Surrogate-model predictions

estimated HSE06 hybrid DFT predicts that a fluorine–tellurium defect pair (F(O)–Te(O)) in MgO (remark: shallow levels aren't counted) has a (+4/+3) transition level above the valence band of 0.11 eV.
estimated HSE06 hybrid DFT gives an antimony–strontium defect pair (Sb(Hf)–Sr(Hf)) in ordered Hf0.5Zr0.5O2 (Pc) (an ordered alloy) a complex binding energy for Sb(Hf) (q = -1) + Sr(Hf) (q = -2) → (Sb(Hf)-Sr(Hf)) (q = -3) (energy released on pairing) of -0.11 eV.
ML-HSE06 hybrid DFT gives a carbon–nitrogen defect pair (C(O)–N(O)) in hexagonal La2O3 a complex binding energy for C(O) (q = -2) + N(O) (q = -1) → (C(O)-N(O)) (q = -3) (energy released on pairing) of -0.25 eV.
ML-HSE06 hybrid DFT gives an oxygen divacancy (V(O)–V(O)) in monoclinic ZrO2 (remark: shallow levels aren't counted) a (+1/0) donor level above the valence band of 4.12 eV.
ML-estimated HSE06 hybrid DFT predicts that a tellurium–zirconium defect pair (Te(O)–Zr(Hf)) in monoclinic HfO2 has a complex binding energy for Te(O) (q = +4) + Zr(Hf) (q = 0) → (Te(O)-Zr(Hf)) (q = +4) (energy released on pairing) of 0.18 eV.
ML-predicted HSE06 hybrid DFT predicts that Cd on In's site next to Ga on In's site in bixbyite In2O3 (Ia-3) has a complex binding energy for neutral defects (energy released on pairing) of 0.24 eV.
surrogate HSE06 hybrid DFT predicts that an iodine–iodine defect pair (I(O)–I(O)) in quartz (SiO2) (P3221) (remark: shallow levels aren't counted) has a (+1/0) donor level above the valence band of 5.84 eV.
ML-HSE06 hybrid DFT gives an antimony–silicon defect pair (Sb(B)–Si(B)) in cubic BAs (F-43m) (remark: shallow levels aren't counted) a (+3/+2) triple donor level above the valence band of 0.61 eV.